Surrogate-model predictions

At the ML-predicted r2SCAN+rVV10 level, a NbPd₃(101) (I4/mmm)/MoO₂(101̄) (P2₁/c) junction shows an ideal work of separation of 3.15 J/m^2.
At the ML-predicted r2SCAN+rVV10 level, a Nb₃Te(111) (Pm3̄n)/CaHCl(001) (P4/nmm) junction (remark: this method failed a lab check: work of separation) shows an ideal work of separation of 0.61 J/m^2.
According to ML-predicted r2SCAN+rVV10, a Zr₅Si₃(0001) (P6₃/mcm)/CaMg₂Sb₂(0001) (P3̄m1) junction (remark: this method failed a lab check: work of separation) has an ideal work of separation of 2.4 J/m^2.
According to ML-predicted r2SCAN+rVV10, a Cr(100) (Im3̄m)/MgIn₂S₄(100) (Fd3̄m) junction (remark: this method failed a lab check: work of separation) has an ideal work of separation of 1.96 J/m^2.